# A fitted model's guesses (not simulated directly)

ML-DFT-r2SCAN predicts that Ag2ZnGeSe2S2 (Pmn21) has a hole mass of 0.80 m_e.
ML-r2SCAN+rVV10 gives Al(111)/Mo-terminated MoB$_2$(0001) (remark: this method failed a lab check) a work of separation of 4.08 J/m².
ML-r2SCAN+rVV10 gives melt-quenched amorphous Ge$_{0.6}$B$_{0.4}$O$_{1.08}$N$_{0.48}$ (remark: a learned potential made the glass) a Young's modulus of 67 GPa.
ML-DFT-HSE06 gives the (001) surface of SrCF (C2/m) (from the bulk band edges) an ionization potential of 6.25 eV.
ML-DFT-HSE06 predicts that Ni on Ge's site in Ge7Si9 (Pm) (remark: further charges may be stable) has a transition level above valence band (0/-1) of 0.33 eV.
ML-DFT-r2SCAN predicts that LaPt$_4$Sn$_{12}$ (#204) has a predicted band gap of 0.00 eV.
ML-DFT-HSE06 gives Eu2B5O9Cl (P-4) an electronic permittivity of 3.02.
ML-DFT-HSE06 predicts that Li$_2$CePuSe$_4$ (#10) has an electronic permittivity of 5.99.
ML-DFT-r2SCAN predicts that In and O on each other's sites in Li2ScTiInB2O9 (P-1) (charge: 0) has an energy to exchange two nearby atoms of 8.24 eV.
ML-DFT-HSE06 predicts that YBiRu$_2$O$_7$ (#74) has an electronic permittivity of 7.66.
ML-DFT-HSE06 gives RbKNaTlF$_6$ (#129) an electronic permittivity of 2.07.
ML-DFT-r2SCAN predicts that Li$_3$Pd$_3$Be$_2$ (#99) has a bulk modulus of 74 GPa.
ML-DFT-r2SCAN gives iridium containing dissolved zirconium at 700 kelvin a free energy of segregation to grain boundaries of -0.75 eV.
ML-DFT-HSE06 gives Hf$_2$SiN$_4$ (#62) a predicted band gap of 2.62 eV.
an ML model of a dielectric-dependent hybrid with spin–orbit coupling gives the interface of La$_{0.5}$Bi$_{0.5}$InO$_3$ with Ca$_{0.5}$Pb$_{0.5}$SnO$_3$, strained to SrHf$_{0.5}$Ti$_{0.5}$O$_3$ (001) (remark: this method failed a lab check) an electron barrier from the first layer into the second of -0.78 eV.
ML-DFT-r2SCAN gives the (001) CoAu$_2$Zn$_5$ surface (#139) a work function of 4.35 eV.
ML-r2SCAN+rVV10 with HSE06 band edges gives a trigonal BaMg$_2$P$_2$(0001)/tetragonal Cu$_2$HgSiTe$_4$(110) heterostructure a valence offset (film less substrate) of -0.23 eV.
ML-DFT-r2SCAN gives YAgMo2O8 (C2/m) (at 300 K) an isotopically pure lattice thermal conductivity of 1.21 W/(m K).
ML-r2SCAN with HSE06 band edges predicts that interstitial H in Ca(SCN)2 (C2/c) (remark: further charges may be stable) has a transition level above valence band (0/-1) of 2.36 eV.
ML-r2SCAN+rVV10 gives C$_8$H$_{14}$F$_2$Mo$_2$O$_2$ (#14) a mean electron effective mass of 9.9 electron masses.
ML-r2SCAN+rVV10 gives GeNbS$_6$ (#166) a formation energy of -0.47 eV per atom.
ML-r2SCAN+rVV10 predicts that a dilute Ga solute in Sb (C2/m) has a heat of solution from its element of 0.17 eV.
ML-DFT-HSE06 gives the (110) surface of BeP2O6 (C2/c) (from the bulk band edges) an ionization potential of 10.15 eV.
an ML model of the study of a defect (r2SCAN, against HSE06's band edges, with one trapped carrier's self-interaction removed) gives a Mg$_\text{Sc}$ center in Sc$_2$S$_3$ (#70) (remark: further charges may be stable) a defect's formation energy in mid-gap, under the growth that favours it of 0.49 eV.